Calculated results with some random noise added

We ran approximate HSE06 on Sc-site Si adjacent to H at an interstitial site in cubic scandium oxide in Ia-3, No. 206 and found that its transition level ε(0/2-) measured down from the CBM is 0.5 eV.